A fitted model's guesses for real and hypothetical materials (not simulated directly).

ML-r²SCAN gives crystalline Ir3Zn on amorphous HfO2 with 7 O/nm² between them (remark: a learned potential made the glass; this method failed a lab check) an effective work function of 5.75 eV. ML-HSE06+SOC gives ZnS0.6875Te0.3125/Al0.3125Ga0.6875As on Hg0.125Zn0.875S(001) (remark: this method failed a lab check) an electron barrier from the first layer into the second of 0.04 eV. ML-r2SCAN+U predicts that Sr2IrO5(100) (Pnma) (from the bulk band edges) has an ionization energy of 5.13 eV. ML-r2SCAN+rVV10 predicts that B:H glass (44 at.% H, mass density 1.766 g cm⁻³) (remark: a learned potential made the glass) has a Young's modulus of 143 GPa. ML-r²SCAN gives amorphous SiO2/HfO2 with an oxide layer of 75% P and 25% Mg (remark: a learned potential made the glass; this method failed a lab check; the HfO2 is largely crystalline) a threshold shift of -0.414 V. ML-r²SCAN predicts that the crystalline Ir3Os/a-Al2O3 interface (remark: a learned potential made the glass; this method failed a lab check) has an effective work function of 5.32 eV. ML-r2SCAN+rVV10 predicts that the ZrSiTe/single-layer Sb2Te3 contact has a unrelaxed work of separation of 0.28 J/m². ML-r2SCAN+rVV10 with HSE06 band edges predicts that Ba2NF(10-14) covered by cubic La(111) (remark: this method failed a lab check) has an electron barrier of 0.08 eV. ML-r2SCAN+rVV10 gives Mg2Tl3PbF9 (P2/c) a hole mass of 2.27 m_e. ML-r²SCAN predicts that LiWAsO6(110) (P42nm) has a surface energy of 0.65 J/m2. ML-r²SCAN gives TaNi2Ga on GaSb(001) an interface energy of 0.89 J/m². ML-r2SCAN+rVV10 gives tantalum zirconium hafnium oxide glass (Ta0.47Zr0.31Hf0.22O2.235) (remark: a learned potential made the glass) a Young's modulus of 116 GPa. ML-r2SCAN with HSE06 band edges gives the ZnO(0001)–Hf3Rh5 interface (remark: this method failed a lab check) an electron barrier of -0.73 eV. ML-r2SCAN+rVV10, without spin-orbit coupling, averaged at 300 K, over all directions predicts that Lu(SH)S (Cmc21) has a mean hole mass of 0.74 mₑ. ML-PBEsol+SOC gives IrSe2 (Immm) a phonon-limited resistivity at 300 K of 58 μΩ cm. ML-r2SCAN+rVV10 with HSE06 band edges predicts that Cmc21 Ca3Ti2O7(100) on P4/nmm LaOF(100) has a valence offset (film less substrate) of 0.29 eV. ML-RPBE gives CaCo2P2(001) (I4/mmm) an adsorption energy of N by RPBE of -0.61 eV. ML-r2SCAN+rVV10 gives Y2Mn2Tl2Sb6Se17 (P21/m) an energy of formation of -0.71 eV/atom. ML-r²SCAN gives Ag2ScAlZr2S8(001) (P2221) an ionization energy of 6.18 eV. ML-r²SCAN gives Y5GeAu4 (C2/m) a plasma frequency of 2.82 eV. ML-r2SCAN+rVV10 gives C10H18N2NiO8 (P21/c) a bulk modulus of 22.4 GPa. ML-r²SCAN gives Sr4Ge2P2Se7S3 (Pm-3m) a mean lattice thermal conductivity with one isotope of each element at 300 K by the Boltzmann equation in r2SCAN of 0.47 W/(m K). ML-r²SCAN predicts that Ni-Si-Nb glass (42 at.% Si and 11 at.% Nb, balance Ni) (remark: a learned potential made the glass) has a formation energy of -0.40 eV/atom. ML-r²SCAN gives LaY9Sc18AgGe11 (P-4) a bulk modulus of 70 GPa.